Within ML-HSE06, KCaCrCl6 in P-31c is found to have a predicted band gap of 4.27 eV.
KCu3Zr2O6 in C2/m was studied in ML-HSE06, where its predicted band gap equals 3.62 eV.
La3Y3Fe9Si8 in R-3m was studied in ML-HSE06, where its predicted band gap equals 0.00 eV.
Within ML-HSE06, Ca10Lu9As6O38 in P1 is found to have a predicted band gap of 2.42 eV.
Within ML-HSE06, Cu2MgRe2Cl12 in P2 is found to have a predicted band gap of 1.25 eV.
Within ML-HSE06, Fe4(InO4)3 in I4/mcm is found to have a predicted band gap of 0.00 eV.
Within ML-HSE06, Si2GeRh6Se15 in Cm is found to have a predicted band gap of 0.90 eV.
NiAsP in P2_1/c was studied in ML-HSE06, where its predicted band gap equals 0.00 eV.
Within ML-GW (G0W0@r2SCAN), K3(SH)S in P2_1/c is found to have a predicted band gap of 4.47 eV.
Within ML-HSE06, CsRb4Zn2AgF12 in R3m is found to have a predicted band gap of 1.87 eV.
Within ML-HSE06, CeWON2 in C2/c is found to have a predicted band gap of 0.00 eV.
Ba(HF2)2 in Cmme was studied in ML-HSE06, where its predicted band gap equals 9.72 eV.
ScGaP2 in R3m was studied in an ML model of an optimally tuned hybrid with spin-orbit coupling, where its predicted band gap equals 1.05 eV.
Within ML-HSE06, Ti2NbIn2MoO12 in C2/c is found to have a predicted band gap of 1.86 eV.
Within ML-HSE06, Cd2Cr3IrS8 in R-3m is found to have a predicted band gap of 2.05 eV.
ThAs8O18 in C2/c was studied in ML-HSE06, where its predicted band gap equals 5.34 eV.
Li25PdTe13 in Pmmm was studied in ML-HSE06, where its predicted band gap equals 0.55 eV.
Within ML-HSE06+D3, CdIn2GeN4 in Pmn2_1 is found to have a predicted band gap of 1.44 eV.
SbO(SO4)Cl in P2_1/c was studied in ML-HSE06, where its predicted band gap equals 4.18 eV.
MgLa2BeO5 in Pna2_1 was studied in ML-DD-r2SCANH with spin-orbit coupling, where its predicted band gap equals 6.06 eV.
Ra6Y3Cd6Co3O22 in P2/m was studied in ML-HSE06, where its predicted band gap equals 1.85 eV.
Within ML-HSE06, C12H10Cl2N6Te2Zn in C2/c is found to have a predicted band gap of 2.39 eV.
CaY12Be2GaS8 in Cm was studied in ML-HSE06, where its predicted band gap equals 0.00 eV.
Within ML-HSE06, Y2GeTaN5 in Cmc21 is found to have a predicted band gap of 1.24 eV.